Machine-learning estimates, not calculations

According to ML-predicted r2SCAN+rVV10, Zr(0001) on K-ended KMgF3(001) (cubic perovskite structure) (remark: this method failed a lab check: a work of adhesion's change between two substrates) has a work of interfacial separation per unit area of 0.64 J/m^2.

At the ML-predicted r2SCAN+rVV10 level, P6/mmm YCu5(0001) on R-3m Bi3Se4(0001) shows an interface separation energy of 2.12 J/m^2.

At the ML-predicted r2SCAN+rVV10 level, RbN3 (001) (I4/mcm) covered by Ta5B6 (010) (Cmmm) (remark: this method failed a lab check: work of separation) shows an interface separation energy of 2.16 J/m^2.

According to ML-predicted r2SCAN+rVV10, Pm-3n Cr3Si(100) on Fm-3m Ag(100) has an interface separation energy of 2.56 J/m^2.